Crystal & Symmetry & Case & Functional & Remark & Result \\
\hline
BiOCl monolayer contacted by Sc (0001) & - & - & ML-r2SCAN+rVV10 & - & unrelaxed W$_{sep}$ 5.4 J/m2 \\
AgGaTeSe & I2$_{1}$2$_{1}$2$_{1}$, no. 24 & H interstitial defect & an ML model of the study of a defect (r2SCAN+rVV10, against HSE06's band edges) & further charges may be stable & defect formation energy at mid-gap under the most favorable growth conditions 1.6 eV \\